Machine-learning estimates, not calculations

## zircon (ZrSiO4), V_Zr–Lu_Si
ML-hybrid DFT (HSE06) results
pair binding energy for (Lu_Si–V_Zr)′′ formed from Lu_Si′ + V_Zr′ (positive = bound): 1.68 eV

## sinoite (disilicon dinitride oxide), Zr_Si–Ti_Si
estimated hybrid DFT (HSE06) results
pair binding energy for (Ti_Si–Zr_Si)′ formed from Ti_Si′ + Zr_Si^{×} (positive = bound): 0.31 eV

## α-quartz silica, Na_i–Re_Si
estimated hybrid DFT (HSE06) results
pair binding energy for (Re_Si–Na_i)^{•} formed from Re_Si^{×} + Na_i^{•} (positive = bound): 0.33 eV

## cubic indium oxide, Te_O–Hf_In
surrogate hybrid DFT (HSE06) results
pair binding energy for E_F at midgap (positive = bound): -0.01 eV

## baddeleyite (zirconia), W_Zr–Ca_Zr
ML-hybrid DFT (HSE06) results
pair binding energy for Fermi level at the host's own trapped hole's level (positive = bound): 0.37 eV

## wurtzite AlN (P63mc), La on Al's site next to a vacancy of N
surrogate hybrid DFT (HSE06) results
pair binding energy for (La_Al–V_N)′ formed from La_Al^{×} + V_N′ (positive = bound): 2.11 eV

## indium phosphide, Co_i–S_P
ML-hybrid DFT (HSE06) results
pair binding energy for (S_P–Co_i)^{••} formed from S_P^{•} + Co_i^{•} (positive = bound): -0.36 eV

## m-hafnium oxide, Mg_Hf–Br_O
estimated hybrid DFT (HSE06) results
pair binding energy for (Br_O–Mg_Hf)^{•} formed from Br_O^{•} + Mg_Hf^{×} (positive = bound): 1.97 eV

## magnesium oxide, Sc_Mg–C_Mg
surrogate hybrid DFT (HSE06) results
pair binding energy for (C_Mg–Sc_Mg)′ formed from C_Mg′′ + Sc_Mg^{•} (positive = bound): 1.63 eV

## HfZrO4 (Pc), Al on Zr's site next to interstitial K, an ordered alloy
ML-hybrid DFT (HSE06) results
pair binding energy for (Al_Zr–K_i)′′ formed from Al_Zr′ + K_i′ (positive = bound): 0.36 eV

## 4H-silicon carbide (P6_3mc, No. 186), pair made of a vanadium interstitial and a beryllium atom occupying a carbon lattice site
surrogate hybrid DFT (HSE06) results
pair binding energy for (Be_C–vanadium_i)′ formed from Be_C′′ + vanadium_i^{•} (positive = bound): 2.14 eV

## cubic Sc2O3 (Ia-3), Zr on Sc's site next to interstitial C
surrogate hybrid DFT (HSE06) results
pair binding energy for neutral defects (positive = bound): 1.98 eV

## silicon, Fe_i–N_Si
surrogate hybrid DFT (HSE06) results
pair binding energy for E_F at the VBM (positive = bound): 0.55 eV

## gallium arsenide, Si_As–Mn_Ga
estimated hybrid DFT (HSE06) results
pair binding energy for E_F at the CBM (positive = bound): -0.44 eV

## β-Si3N4 (P63/m), B on Si's site next to a vacancy of Si
surrogate hybrid DFT (HSE06) results
pair binding energy for (B_Si–V_Si)^{×} formed from B_Si^{×} + V_Si^{×} (positive = bound): 1.29 eV

## tungstenite (tungsten disulfide) (P6_3/mmc, No. 194), Sc_W–Nb_W
ML-predicted hybrid DFT (HSE06) results
pair binding energy for (Nb_W–Sc_W)′′ formed from Nb_W′ + Sc_W′ (positive = bound): -0.61 eV

## rhombohedral LaAlO3 (R-3c), F on O's site next to Nb on Al's site
ML-predicted hybrid DFT (HSE06) results
pair binding energy for (F_O–Nb_Al)^{••} formed from F_O^{•} + Nb_Al^{•} (positive = bound): -0.13 eV

## h-boron nitride, Sn_B–C_B
ML-estimated hybrid DFT (HSE06) results
pair binding energy for (C_B–Sn_B)^{••} formed from C_B^{•} + Sn_B^{•} (positive = bound): -0.62 eV

## gallium nitride, Cd_Ga–Ba_Ga
ML-estimated hybrid DFT (HSE06) results
pair binding energy for (Ba_Ga–Cd_Ga)^{×} formed from Ba_Ga^{•} + Cd_Ga′ (positive = bound): 0.69 eV

## CuAu-type In0.5Ga0.5As, V_As–V_As, atomically ordered alloy
surrogate hybrid DFT (HSE06) results
pair binding energy for E_F at midgap (positive = bound): 0.02 eV

## monoclinic IGZO (P2/m, No. 10), Te_O–Ta_In, atomically ordered alloy
ML-hybrid DFT (HSE06) results
pair binding energy for E_F at the VBM (positive = bound): -1.55 eV

## antiferrodistortive strontium titanate, V_Ti–S_O
estimated hybrid DFT (HSE06) results
pair binding energy for E_F at the CBM (positive = bound): 0.87 eV

## zinc-blende ZnSe (F-43m), Ta on Zn's site next to interstitial Cr
estimated hybrid DFT (HSE06) results
pair binding energy for (Ta_Zn–Cr_i)^{••} formed from Ta_Zn^{•} + Cr_i^{•} (positive = bound): -0.12 eV

## β-gallium oxide (C2/m, No. 12), S_O–O_Ga
estimated hybrid DFT (HSE06) results
pair binding energy for neutral defects (positive = bound): 1.96 eV